These calculated values have been blurred a little, so none is exact

approximate hybrid DFT (HSE06) predicts that Zr on Hf's site next to a vacancy of Hf in HfO2 (Pca21) (remark: Zr_Hf–v_Hf can rearrange into a lower defect; v_Hf can rearrange into a lower defect) has a binding energy of the complex (Zr_Hf (q = 0) + V_Hf (q = -2) ⇌ (Zr_Hf-V_Hf) (q = -2), positive = bound) of -0.19 eV.
approximate hybrid DFT (HSE06) gives the Mg–vacancy pair (Mg_C–V_C) in carbon (C) (Fd-3m, cubic) a binding energy of the complex (Mg_C (q = -1) + V_C (q = -1) ⇌ (Mg_C-V_C) (q = -2), positive = bound) of 8.13 eV.
approximate hybrid DFT (HSE06) gives the Y-O pair (Y_Al–O_i) in sapphire (aluminum(III) oxide) (remark: the host may rearrange around O_i(+2)) a binding energy of the complex (p-type limit, EF = Ev, positive = bound) of -0.06 eV.
approximate hybrid DFT (HSE06) predicts that Si on Al's site next to a vacancy of Al in zinc-blende AlAs (F-43m) (remark: Si_Al–v_Al can rearrange into a lower defect; v_Al can rearrange into a lower defect) has a binding energy of the complex (neutral pair from neutral constituents, positive = bound) of 2.17 eV.
approximate hybrid DFT (HSE06) gives the Zr-vacancy pair (Zr_In–V_O) in bixbyite diindium trioxide a binding energy of the complex (Zr_In (q = +1) + V_O (q = +1) + e⁻ ⇌ (Zr_In-V_O) (q = +1), positive = bound) of -0.66 eV.
approximate hybrid DFT (HSE06) predicts that Al on Si's site next to interstitial F in alpha-quartz SiO2 (P3221) (remark: Al_Si–F_i can rearrange into a lower defect; F_i can rearrange into a lower defect) has a binding energy of the complex (Al_Si (q = -1) + F_i (q = 0) ⇌ (Al_Si-F_i) (q = -1), positive = bound) of 0.1 eV.
approximate hybrid DFT (HSE06) predicts that the O-P pair (O_C–P_Si) in β-carborundum has a binding energy of the complex (O_C (q = 0) + P_Si (q = +1) ⇌ (O_C-P_Si) (q = +1), positive = bound) of 1.47 eV.
approximate hybrid DFT (HSE06) predicts that N on O's site next to Nb on Sn's site in rutile SnO2 (P42/mnm) has a binding energy of the complex (N_O (q = 0) + Nb_Sn (q = +1) ⇌ (N_O-Nb_Sn) (q = +1), positive = bound) of 0.11 eV.
approximate hybrid DFT (HSE06) gives the Si-vacancy pair (Si_B–V_N) in h-boron nitride (P63/mmc, hexagonal) (remark: Si_B–v_N(0) has rearranged away from the named sites) a binding energy of the complex (neutral pair from neutral constituents, positive = bound) of 4.26 eV.
approximate hybrid DFT (HSE06) predicts that the Cd-Cd pair (Cd_In–Cd_In) in zinc-blende indium monophosphide (F-43m, cubic) (remark: the host may rearrange around Cd_In–Cd_In(0)) has a binding energy of the complex (neutral pair from neutral constituents, positive = bound) of -0.39 eV.
approximate hybrid DFT (HSE06) predicts that the Cd-Zn pair (Cd_Ga–Zn_Ga) in 3C-gallium monophosphide has a binding energy of the complex (n-type limit, EF = Ec, positive = bound) of -0.42 eV.
approximate hybrid DFT (HSE06) predicts that the As-As pair (As_Ge–As_Ge) in alpha-germanium has a binding energy of the complex (As_Ge (q = +1) + As_Ge (q = +1) ⇌ (As_Ge-As_Ge) (q = +2), positive = bound) of -0.23 eV.
approximate hybrid DFT (HSE06) gives Sc on Ga's site next to a vacancy of N in wurtzite GaN (P63mc) a binding energy of the complex (p-type limit, EF = Ev, positive = bound) of 0.07 eV.
approximate hybrid DFT (HSE06) gives the Sr-H pair (Sr_Zr–H_i) in baddeleyite (zirconium(IV) oxide) a binding energy of the complex (n-type limit, EF = Ec, positive = bound) of 0.15 eV.
approximate hybrid DFT (HSE06) gives the vacancy-H pair (V_As–H_i) in zinc-blende gallium monoarsenide (F-43m, cubic) (remark: v_As–H_i can rearrange into a lower defect; v_As can rearrange into a lower defect) a binding energy of the complex (p-type limit, EF = Ev, positive = bound) of 1.65 eV.
approximate hybrid DFT (HSE06) predicts that the B-P pair (B_Si–P_Si) in diamond cubic elemental silicon has a binding energy of the complex (neutral pair from neutral constituents, positive = bound) of 0.77 eV.
approximate hybrid DFT (HSE06) gives the Mg-vacancy pair (Mg_Zn–V_O) in indium gallium zinc oxide (InGaZnO4) (P2/m, monoclinic) (chemically ordered alloy) a binding energy of the complex (neutral pair from neutral constituents, positive = bound) of -0.35 eV.
approximate hybrid DFT (HSE06) predicts that the B-vacancy pair (B_Ge–V_Si) in zinc-blende Si0.5Ge0.5 (chemically ordered alloy) has a binding energy of the complex (EF = Ev + Eg/2, positive = bound) of -0.25 eV.
approximate hybrid DFT (HSE06) predicts that the F-Zr pair (F_O–Zr_Y) in cubic yttrium sesquioxide has a binding energy of the complex (F_O (q = -1) + Zr_Y (q = +1) ⇌ (F_O-Zr_Y) (q = 0), positive = bound) of 0.46 eV.
approximate hybrid DFT (HSE06) predicts that S on N's site next to Y on Al's site in wurtzite AlN (P63mc) has a binding energy of the complex (EF = Ev + Eg/2, positive = bound) of -0.28 eV.
approximate hybrid DFT (HSE06) predicts that a beryllium–oxygen divacancy (V_Be–V_O) in bromellite (beryllium monoxide) has a binding energy of the complex (V_Be (q = -2) + V_O (q = +1) ⇌ (V_Be-V_O) (q = -1), positive = bound) of 2.24 eV.
approximate hybrid DFT (HSE06) gives Al on Si's site next to La on Zr's site in ZrSiO4 (I41/amd) (remark: Al_Si–La_Zr(+2) can rearrange into a lower defect; the host may rearrange around Al_Si–La_Zr(+2)) a binding energy of the complex (Al_Si (q = +1) + La_Zr (q = +1) ⇌ (Al_Si-La_Zr) (q = +2), positive = bound) of 0.12 eV.
approximate hybrid DFT (HSE06) gives the F-Mg pair (F_O–Mg_Sc) in bixbyite scandium sesquioxide a binding energy of the complex (F_O (q = +1) + Mg_Sc (q = -1) ⇌ (F_O-Mg_Sc) (q = 0), positive = bound) of 0.74 eV.
approximate hybrid DFT (HSE06) gives F on O's site next to P on Si's site in Si2N2O (Cmc21) (remark: the host may rearrange around F_O(0)) a binding energy of the complex (neutral pair from neutral constituents, positive = bound) of 4.35 eV.